Values estimated by a neural network (not first-principles results)

1. CeScCuF9 in P-1: ML-DFT-r2SCAN predicted energy band gap 1.0 eV